Surrogate-model predictions

Fe₃Si(110) (Fm-3m) deposited on Ni₂In₃(01-11) (P-3m1) by ML-r2SCAN+rVV10 -> interfacial work of separation 2.45 J/m2
SrHCl(001) (P4/nmm) deposited on Pb₂OClF(010) (Cmme) by ML-r2SCAN+rVV10 -> interfacial work of separation 0.33 J/m2
LaPd₃(111) (Pm-3m) deposited on Ti₃B₄(001) (Immm) by ML-r2SCAN+rVV10 -> interfacial work of separation 2.63 J/m2
Ta₂Se(001) (P4/nmm) deposited on ZrTe₂(0001) (P-3m1) by ML-r2SCAN+rVV10 -> interfacial work of separation 0.41 J/m2
Co₂FeAl(111) (Fm-3m) deposited on Fe₃Al₂Si₄(010) (Cmcm) by ML-r2SCAN+rVV10 -> interfacial work of separation 4.66 J/m2
ThN(100) (Fm-3m) deposited on SiS₂(110) (Ibam) by ML-r2SCAN+rVV10 (remark: this method failed a lab check: work of separation) -> interfacial work of separation 0.64 J/m2
P6/mmm LaZn5(11-21) on Im-3m Li(100) by ML-r2SCAN+rVV10 -> interfacial work of separation 1.63 J/m2
LaSe(100) (Fm-3m) deposited on TaB(001) (Cmcm) by ML-r2SCAN+rVV10 -> interfacial work of separation 2.6 J/m2
SrAg₅(10-10) (P6/mmm) deposited on BeAl₂O₄(100) (Pnma) by ML-r2SCAN+rVV10 (remark: this method failed a lab check: work of separation) -> interfacial work of separation 2.6 J/m2
Pd(111)/Ti-terminated Ti₂GaC(0001) stack by ML-r2SCAN+rVV10 (remark: this method has passed no lab check, and failed one on pairs that react) -> interfacial work of separation 5.54 J/m2
K₃P(0001) (P6₃/mmc) deposited on SiO₂(101) (P4₁2₁2) by ML-r2SCAN+rVV10 -> interfacial work of separation 2 J/m2
Mg₂Si(111) (Fm-3m) deposited on Cu₂MgSiSe₄(010) (Pmn2₁) by ML-r2SCAN+rVV10 -> interfacial work of separation 0.63 J/m2
Bi(0001) (R-3m) deposited on Nd₂O₂Te(103) (I4/mmm) by ML-r2SCAN+rVV10 (remark: this method failed a lab check: work of separation) -> interfacial work of separation 0.4 J/m2
Na(110) on LiTaO3(11−20) (lithium niobate structure) by ML-r2SCAN+rVV10 (remark: this method failed a lab check: a work of adhesion's change between two substrates) -> interfacial work of separation 0.99 J/m2
TiB₂(10-12) (P6/mmm) deposited on YCuS₂(100) (Pnma) by ML-r2SCAN+rVV10 (remark: this method failed a lab check: work of separation) -> interfacial work of separation 2.15 J/m2
Cr(100) (Im-3m) deposited on NaI(110) (Fm-3m) by ML-r2SCAN+rVV10 (remark: this method failed a lab check: work of separation) -> interfacial work of separation 0.49 J/m2